compound, symmetry, method, remark, highest zone-center phonon [cm-1]
Bi2Zr2Sr2O11, "Pnnm, No. 58", ML-r2SCAN, without LO-TO splitting, 734
GaSmO3, "R-3c, No. 167", ML-r²SCANh, without LO-TO splitting, 731
Se2O, Fm-3m, ML-r²SCANh, without LO-TO splitting, 408
Ba2CuMoO6, P4/mmm, ML-HSE06, without LO-TO splitting, 761
LiNbB2O6, "R-3, No. 148", ML-r2SCAN, without LO-TO splitting, 1290
BeNaAsO4, "I-4, No. 82", ML-r2SCAN, without LO-TO splitting, 926
AcMo3B4O12, "R32, No. 155", ML-r²SCAN+U, without LO-TO splitting, 1329
IrPtMgO6, "P312, No. 149", ML-r2SCAN, without LO-TO splitting, 687
Ba3La4Se6O3, R3, ML-r2SCAN, without LO-TO splitting, 416
TaNa3O4, "I-43m, No. 217", ML-r2SCAN, without LO-TO splitting, 760
ScNd3O6, "Cmc21, No. 36", ML-r²SCANh, without LO-TO splitting, 644
Ba2GeF8, "P-1, No. 2", ML-r2SCAN, without LO-TO splitting, 629